Task: estimate the ML-r2SCAN result for Mg2In2GaSi (F-43m).
Answer: shear modulus 14.6 GPa

Task: estimate the ML-r2SCAN result for Cu₂Sn (Pnma, orthorhombic).
Answer: phonon-limited resistivity at 300 K 10.8 μΩ cm

Task: estimate the ML-r2SCAN+rVV10 with HSE06 band edges result for a hexagonal TiSe(10-10) contact on cubic InSb(110) (remark: this method failed a lab check).
Answer: electron barrier -0.15 eV

Task: estimate the ML-r2SCAN+rVV10 result for non-crystalline germanium-antimony-tellurium-selenium (6 at.% Ge, 63 at.% Sb, 7 at.% Te and 24 at.% Se) (remark: a learned potential made the glass).
Answer: density 5.79 g/cm³